Output of a DFT surrogate for possibly hypothetical materials:

amorphous Y56Si44 oxide
functional: an ML model of a learned potential
density: 4.06 g/cm³

amorphous Si₀.₆₁Al₀.₃₉O₀.₉₇₉N₀.₅₅₁
functional: an ML model of a learned potential
density: 2.75 g/cm³

amorphous Ga₈Ge₂₇Si₈Se₅₇ (at.%)
functional: an ML model of a learned potential
density: 4.32 g/cm³

amorphous Si75Ta25 oxynitride with 22% N
functional: an ML model of a learned potential
density: 3.77 g/cm³

amorphous Si29Sb14S49Te8
functional: an ML model of a learned potential
density: 2.56 g/cm³

amorphous Ge41Ga17Se23Te19
functional: an ML model of a learned potential
density: 4.96 g/cm³

amorphous Ge₂₇Si₁₁Te₂₄S₃₈ (at.%)
functional: an ML model of a learned potential
density: 3.57 g/cm³

amorphous Mg62Si29Al5Ti4 oxide
functional: an ML model of a learned potential
density: 2.82 g/cm³

amorphous Se₆₀S₄₀
functional: an ML model of a learned potential
density: 3.28 g/cm³

amorphous (SiO₂)₀.₇₈(La₂O₃)₀.₁₅₉(Sc₂O₃)₀.₀₆₁
functional: an ML model of a learned potential
density: 3.54 g/cm³

amorphous Si52Ta48 oxynitride with 24% N
functional: an ML model of a learned potential
density: 4.92 g/cm³

85.1SiO2-6.4La2O3-8.5TiO2 glass (mol%)
functional: an ML model of a learned potential
density: 2.70 g/cm³

amorphous Ge₁₉As₁₅Te₆₆ (at.%)
functional: an ML model of a learned potential
density: 5.29 g/cm³

amorphous (SiO₂)₀.₆₀₁(Al₂O₃)₀.₂₄₅(Y₂O₃)₀.₁₅₄
functional: an ML model of a learned potential
density: 3.13 g/cm³

amorphous Ge₁₆Te₃₁S₅₃ (at.%)
functional: an ML model of a learned potential
density: 3.64 g/cm³

amorphous (SrO)₀.₈₁₂(GeO₂)₀.₁₇₃(Ta₂O₅)₀.₀₁₅
functional: an ML model of a learned potential
density: 4.43 g/cm³